Pm-3m NdZn(110) on Ama2 Sr2GeSe4(010) | ML-r²SCAN+rVV10 with HSE06 band edges (remark: this method failed a lab check; 4f levels left out) | n-type Schottky barrier height 0.28 eV
AcH2(110)/InGaSb2(112) [zincblende (110)] interface | ML-r²SCAN+rVV10 with HSE06 band edges (remark: this method failed a lab check) | n-type Schottky barrier height -0.15 eV